Estimated by a model fitted to DFT

Formula & Functional & Remark & Work of separation W$_{sep}$ [J m-2] \\
\hline
P-6m2 TaN(10-10) on Fm-3m Cu(111) & estimated r²SCAN+rVV10 & - & 1.88 \\
cubic cadmium selenide (100) on a TiPtSn (100) substrate & estimated r²SCAN+rVV10 & - & 1.76 \\
TbMg (111) on a tantalum carbide (100) substrate & estimated r²SCAN+rVV10 & - & 2.06 \\
thorium mononitride (100) on a tetragonal yttrium disilicide (101) substrate & estimated r²SCAN+rVV10 & - & 1.7 \\
tantalum diboride (10$\bar{1}$1) on a ScAl$_3$C$_3$ (0001) substrate & estimated r²SCAN+rVV10 & this method failed a lab check: work of separation & 1.6 \\
Pm-3m Cu3Au(111) on I41/amd TaBO4(110) & estimated r²SCAN+rVV10 & this method failed a lab check: work of separation & 1.09 \\
yttrium dihydride (111) on an yttrium antimonide (100) substrate & estimated r²SCAN+rVV10 & - & 1.27 \\
holmium monosulfide (100) on an InGaN$_2$ (010) [wurtzite (10-10)] substrate & estimated r²SCAN+rVV10 & this method failed a lab check: work of separation & 1.87 \\
lanthanum monotelluride (100) on a gallium selenide (0001) (P6$_3$/mmc) substrate & estimated r²SCAN+rVV10 & this method failed a lab check: work of separation & 0.48 \\
YPt$_2$ (100) on a Ru$_7$B$_3$ (0001) substrate & estimated r²SCAN+rVV10 & - & 3.72 \\
lithium (110) in contact with rock salt-structured potassium bromide (001) & estimated r²SCAN+rVV10 & this method failed a lab check: a work of adhesion's change between two substrates & 0.27 \\
P21/m V2O5(001) on P41212 TeO2(101) & estimated r²SCAN+rVV10 & - & 0.18 \\